ML-r²SCAN+rVV10 gives amorphous Al0.61Hf0.39O0.744N0.634 (remark: a learned potential made the glass) a density of 6.31 g/cm³.
ML-r²SCAN+rVV10 gives amorphous Ge36Te41Se23 (remark: a learned potential made the glass) a density of 5.03 g/cm³.
ML-r²SCAN+rVV10 predicts that amorphous 34.1Al2O3·20.9Nb2O5·35.7HfO2·9.3SiO2 (remark: a learned potential made the glass) has a density of 5.17 g/cm³.
ML-r²SCAN+rVV10 gives amorphous Ba66Sc34 oxynitride with 20% N (remark: a learned potential made the glass) a density of 5.00 g/cm³.
ML-r2SCAN meta-GGA gives amorphous Fe41Si46P13 (remark: a learned potential made the glass) a density of 5.51 g/cm³.
ML-r2SCAN meta-GGA predicts that amorphous Ta38Ti36P26 (remark: a learned potential made the glass) has a density of 9.63 g/cm³.
ML-r²SCAN+rVV10 gives amorphous 56.2SrO·31.5SiO2·12.4Al2O3 (remark: a learned potential made the glass) a density of 3.69 g/cm³.
ML-r2SCAN meta-GGA gives amorphous Fe59Co36B5 (remark: a learned potential made the glass) a density of 7.97 g/cm³.
ML-r²SCAN+rVV10 gives amorphous Al0.65Mg0.35O0.915N0.273 (remark: a learned potential made the glass) a density of 2.99 g/cm³.
ML-r²SCAN+rVV10 gives amorphous Hf0.81Ti0.19O0.706N0.863 (remark: a learned potential made the glass) a density of 9.16 g/cm³.
ML-r²SCAN+rVV10 predicts that amorphous 39.1Al2O3·49.6MgO·11.3Ta2O5 (remark: a learned potential made the glass) has a density of 4.30 g/cm³.
ML-r²SCAN+rVV10 predicts that amorphous Sc0.43Hf0.41Al0.16O0.682N0.682 (remark: a learned potential made the glass) has a density of 6.57 g/cm³.